Properties predicted by machine learning for real and hypothetical materials (not first-principles results):

Task: estimate the ML-SCAN result for trigonal ThAl2Hf4 in P31m.
Answer: predicted band gap 0.00 eV